{"formula": "amorphous yttrium barium silicon oxide (Y0.78Ba0.13Si0.09O1.48)", "xc": "ML-DFT-r2SCAN", "remark": "a learned potential made the glass", "static dielectric constant": 17}
{"formula": "amorphous tin silicon indium zinc oxide (Si/(Sn+Si+In+Zn) = 0.14, In/(Sn+Si+In+Zn) = 0.1, Zn/(Sn+Si+In+Zn) = 0.07)", "xc": "ML-DFT-r2SCAN", "remark": "a learned potential made the glass", "static dielectric constant": 13}
{"formula": "amorphous As-S-Ge (31 at.% S and 27 at.% Ge, balance As)", "xc": "ML-DFT-r2SCAN", "remark": "a learned potential made the glass", "static dielectric constant": 13}
{"formula": "amorphous boron phosphorus oxide (B0.86P0.14O1.64)", "xc": "ML-DFT-r2SCAN", "remark": "a learned potential made the glass", "static dielectric constant": 3.8}
{"formula": "amorphous silicon zirconium oxide (Si0.69Zr0.31O2)", "xc": "ML-DFT-r2SCAN", "remark": "a learned potential made the glass", "static dielectric constant": 6.9}
{"formula": "amorphous Ca53W37B10 oxide", "xc": "ML-DFT-r2SCAN", "remark": "a learned potential made the glass", "static dielectric constant": 11}
{"formula": "amorphous yttrium zirconium oxide (Zr/(Y+Zr) = 0.47)", "xc": "ML-DFT-r2SCAN", "remark": "a learned potential made the glass", "static dielectric constant": 21}
{"formula": "amorphous Al78Si22 oxynitride with 25% N", "xc": "ML-DFT-r2SCAN", "remark": "a learned potential made the glass", "static dielectric constant": 8}
{"formula": "amorphous B-N-O-Si (28 at.% N, 17 at.% O and 12 at.% Si, balance B, density 2.915 g/cm³)", "xc": "ML-DFT-r2SCAN", "remark": "a learned potential made the glass", "static dielectric constant": 10}
{"formula": "amorphous Ga33Ta29Se38", "xc": "ML-DFT-r2SCAN", "remark": "a learned potential made the glass", "static dielectric constant": 17}
{"formula": "amorphous SiMgBAlON (25.9 at.% Si, 7 at.% Mg, 3.9 at.% B, 1.9 at.% Al, 49.1 at.% O and 12.3 at.% N)", "xc": "ML-DFT-r2SCAN", "remark": "a learned potential made the glass", "static dielectric constant": 5.9}
{"formula": "amorphous HfTiON (23.5 at.% Hf, 15 at.% Ti, 30.8 at.% O and 30.8 at.% N)", "xc": "ML-DFT-r2SCAN", "remark": "a learned potential made the glass", "static dielectric constant": 29}
{"formula": "amorphous La47Zr39Y9Si5 oxide", "xc": "ML-DFT-r2SCAN", "remark": "a learned potential made the glass", "static dielectric constant": 23}
{"formula": "amorphous tin gallium oxide (Ga/(Sn+Ga) = 0.27)", "xc": "ML-DFT-r2SCAN", "remark": "a learned potential made the glass", "static dielectric constant": 14}
{"formula": "amorphous Ti41Fe32Al27 oxide", "xc": "ML-DFT-r2SCAN", "remark": "a learned potential made the glass", "static dielectric constant": 18}
{"formula": "melt-quenched amorphous 94.7SiO2·5.3Ta2O5", "xc": "ML-DFT-r2SCAN", "remark": "a learned potential made the glass", "static dielectric constant": 4.5}
{"formula": "amorphous silicon boron lanthanum lithium oxide (B/(Si+B+La+Li) = 0.27, La/(Si+B+La+Li) = 0.19, Li/(Si+B+La+Li) = 0.06)", "xc": "ML-DFT-r2SCAN", "remark": "a learned potential made the glass", "static dielectric constant": 8}
{"formula": "amorphous Te61S28P11", "xc": "ML-DFT-r2SCAN", "remark": "a learned potential made the glass", "static dielectric constant": 27}
{"formula": "amorphous barium tungsten oxide (Ba0.89W0.11O1.22)", "xc": "ML-DFT-r2SCAN", "remark": "a learned potential made the glass", "static dielectric constant": 17}
{"formula": "amorphous Zr-N-B-H (25 at.% N, 7 at.% B and 6 at.% H, balance Zr, density 2.424 g/cm³)", "xc": "ML-DFT-r2SCAN", "remark": "a learned potential made the glass", "static dielectric constant": 17}
{"formula": "amorphous silicon zirconium titanium oxide (Si0.53Zr0.29Ti0.18O2)", "xc": "ML-DFT-r2SCAN", "remark": "a learned potential made the glass", "static dielectric constant": 9}
{"formula": "amorphous Ta48Ti22Se20Si10 oxide", "xc": "ML-DFT-r2SCAN", "remark": "a learned potential made the glass", "static dielectric constant": 16}
{"formula": "amorphous Ge83Zr13Si4 oxide", "xc": "ML-DFT-r2SCAN", "remark": "a learned potential made the glass", "static dielectric constant": 6.9}
{"formula": "amorphous Li77Mo14Ca9 oxide", "xc": "ML-DFT-r2SCAN", "remark": "a learned potential made the glass", "static dielectric constant": 11}